1. monoclinic La2 Li4 O7 Ti1 (P2/c, #13): ML-HSE static dielectric constant 22.7
2. monoclinic Ge1 In1 La1 S4 (P2₁, #4): ML-r2SCAN and r2SCAN+rVV10 static dielectric constant 18.6
3. tetragonal Au7 Br24 Cu1 Sn8 (I4/mmm, #139): ML-r2SCAN and r2SCAN+rVV10 static dielectric constant 27.0
4. orthorhombic S1 Se1 (Pmn2₁, #31): ML-r²SCAN static dielectric constant 6.6
5. Li2AgAs (Cmcm): ML-r²SCAN static dielectric constant 20.0
6. monoclinic Cr₂O₃ (chromic oxide) (C2/c, #15): ML-PBEsol+U static dielectric constant 12.1
7. rhombohedral Co2 O8 Ti3 (R-3m, #166): ML-r2SCAN+U and HSE06 static dielectric constant 47.9
8. tetragonal Br3 In1 Zn1 (P4₂/mnm, #136): ML-r2SCAN+U+rVV10 and PBEsol+U static dielectric constant 20.7
9. orthorhombic Mg3 O9 Sc4 (Pmn2₁, #31): ML-r²SCAN static dielectric constant 19.5
10. trigonal Ir1 O3 Rh1 (P-3m1, #164): ML-GGA-PBEsol static dielectric constant 15.6
11. orthorhombic B2 Gd2 Ge1 O8 (Pbcn, #60): ML-r²SCAN static dielectric constant 11.9
12. Na2Cu2Sn5TeS6 (P1): ML-r²SCAN static dielectric constant 29.6
13. Mg4MnTe4Se (P1): ML-r2SCAN+rVV10 and HSE06 static dielectric constant 7.2
14. rhombohedral F4 Li2 Mg1 (R-3m, #166): ML-r2SCAN and HSE06 static dielectric constant 5.98
15. orthorhombic F12 Fe4 K3 Rb1 (I2₁2₁2₁, #24): ML-r2SCAN+U and HSE06 static dielectric constant 8.7
16. monoclinic Cu1 Fr2 Pt1 Rb2 S6 Sn1 (C2/c, #15): ML-r²SCAN static dielectric constant 8.4